Surrogate-model predictions

- body-centered tetragonal In(110) grown on orthorhombic Sb2S3(101): ML-predicted r2SCAN+rVV10 (remark: this method failed a lab check: work of separation) interface separation energy 0.5 J/m^2
- tetragonal TiAl(001) grown on tetragonal CuAl2(101): ML-predicted r2SCAN+rVV10 interface separation energy 3.8 J/m^2
- cubic Mo3Ga(100) grown on tetragonal NiF2(100): ML-predicted r2SCAN+rVV10 (remark: this method failed a lab check: work of separation) interface separation energy 1 J/m^2
- α-V2C(010) grown on rhombohedral PdCoO2(01-12): ML-predicted r2SCAN+rVV10 interface separation energy 3.5 J/m^2
- monoclinic TiO(20-1) grown on L12 ThRh3(100): ML-predicted r2SCAN+rVV10 interface separation energy 4.7 J/m^2
- Sc(0001) on RhSi(110) (FeSi structure): ML-predicted r2SCAN+rVV10 (remark: this method has passed no lab check, and failed one on pairs that react) work of interfacial separation per unit area 3.7 J/m^2
- monoclinic CoGe(001) grown on cubic InAs(110): ML-predicted r2SCAN+rVV10 (remark: this method failed a lab check: work of separation) interface separation energy 1.9 J/m^2
- Ti(0001) in contact with ZrSi(111) (FeB type): ML-predicted r2SCAN+rVV10 (remark: this method has passed no lab check, and failed one on pairs that react) work of interfacial separation per unit area 4 J/m^2
- tetragonal Sn(101) grown on orthorhombic YAlO3(001): ML-predicted r2SCAN+rVV10 (remark: this method failed a lab check: work of separation) interface separation energy 0.7 J/m^2
- I4/mcm Zr2Ni(211) on Im-3m Fe(111): ML-predicted r2SCAN+rVV10 interface separation energy 4.7 J/m^2
- hexagonal CaP(10-10) grown on orthorhombic Sr2Ta2O7(010): ML-predicted r2SCAN+rVV10 interface separation energy 1.2 J/m^2
- fcc Co(110) grown on cubic Ge(110): ML-predicted r2SCAN+rVV10 (remark: this method failed a lab check: work of separation) interface separation energy 3.1 J/m^2
- α-Ti3AlC2(0001) grown on B2 YAg(111): ML-predicted r2SCAN+rVV10 interface separation energy 3 J/m^2
- hexagonal Mg(0001) grown on tetragonal KAgO(101): ML-predicted r2SCAN+rVV10 (remark: this method failed a lab check: work of separation) interface separation energy 0.8 J/m^2
- cubic LaZn(110) grown on tetragonal Mo2B(211): ML-predicted r2SCAN+rVV10 interface separation energy 3.1 J/m^2
- Fe(110) in contact with KCl(001) (rock salt type): ML-predicted r2SCAN+rVV10 (remark: this method failed a lab check: a work of adhesion's change between two substrates) work of interfacial separation per unit area 0.4 J/m^2